Surrogate-model predictions

Task: estimate the ML-estimated HSE06 result for the 1NN complex of an interstitial N atom with the Fe interstitial in α-quartz SiO2 (remark: shallow levels aren't counted).
Answer: transition level above valence band (+1/0) 3.67 eV

Q: What does surrogate r2SCAN give for the As interstitial with charge 0 in HfO2 (polar orthorhombic)?
A: The migration enthalpy is 1.2 eV.

Q: What does ML-predicted HSE06 give for the 1NN complex of one Be atom in place of a host Si atom with N at a site normally held by C in 3C-SiC?
A: The energy gain upon Be_Si(-2) + N_C(+1) → Be_Si–N_C(-1) is 1.79 eV.

Task: estimate the ML-estimated HSE06 result for Re on In's site next to W on In's site in bixbyite In2O3 [Ia-3] (remark: shallow levels aren't counted).
Answer: E_C − ε(+4/+3) 0.76 eV

Task: estimate the ML-estimated HSE06 result for As on Si's site next to interstitial Mn in silicon.
Answer: complex binding energy, As_Si(+1) + Mn_i(0) + e⁻ → As_Si–Mn_i(0) 0.36 eV

Task: estimate the ML-estimated HSE06 result for a complex of a vacant Zr site and a single Be atom replacing Hf at nearest-neighbour separation in Hf0.5Zr0.5O2 in hafnia's polar orthorhombic form, with Hf and Zr in alternate (001) planes.
Answer: fixed-charge binding energy (q = -4) 0.41 eV

Q: What does ML-HSE06 give for substitutional sulfur on the oxygen sublattice next to an O_i interstitial in hexagonal La2O3 [P-3m1] (remark: shallow levels aren't counted)?
A: The position of the 0/-2 level above the VBM is 2.7 eV.

Q: What does ML-r2SCAN give for Au interstitial with charge -1 in zinc-blende CdTe?
A: The rate-limiting migration barrier is 0.74 eV.